Estimates for ideal, clean interfaces

crystal; functional; remark; work of separation per unit area [J/m^2]
Fm-3m PtIn2 (111) on Fm-3m ZrC (100); ML-predicted r²SCAN+rVV10; -; 1.47
Immm Nb3B4(001) on Fm-3m NiSi2(111); ML-predicted r²SCAN+rVV10; -; 3.97
Ibam V6Si5(011) on I4/mcm W2B(101); ML-predicted r²SCAN+rVV10; -; 4.72
Fm-3m TiC (100) on Fm-3m Au (110); ML-predicted r²SCAN+rVV10; -; 1.88
Fm-3m CoSi2 (110) on Cmcm ScGe (010); ML-predicted r²SCAN+rVV10; -; 2.42
I4_1/amd Sn (101) on P-6m2 NbN (10-10); ML-predicted r²SCAN+rVV10; -; 1.11
Pm-3m MgPd (111) on F-43m GaN (110); ML-predicted r²SCAN+rVV10; this method failed a lab check: work of separation; 1.93
I4/mmm La2BiO2(101) on P6/mmm YSi2(10-10); ML-predicted r²SCAN+rVV10; -; 1.12
F-43m ZnSe (110) on Fm-3m Rb2PbCl6 (110); ML-predicted r²SCAN+rVV10; -; 0.2
Fm-3m Ag(100) on Pnma Mg2SiO4(101); ML-predicted r²SCAN+rVV10; this method failed a lab check: work of separation; 0.99
Pnma CoB (210) on Pm-3m HfIr3 (100); ML-predicted r²SCAN+rVV10; -; 5.48
P4/mmm TaRu (101) on Pnma SnS (100); ML-predicted r²SCAN+rVV10; this method failed a lab check: work of separation; 1.99
I4/mcm W5Si3(101) on I4/mcm V5Si3(101); ML-predicted r²SCAN+rVV10; -; 5.6
R-3m CdCl2 (0001) on I4/mmm K2HgO2 (001); ML-predicted r²SCAN+rVV10; -; 0.19
Pm-3m VIr3 (100) on R-3c LaCuO3 (01-12); ML-predicted r²SCAN+rVV10; -; 5.92
Pnnm CuSe2 (010) on Pm-3m FeNi3 (100); ML-predicted r²SCAN+rVV10; -; 2.42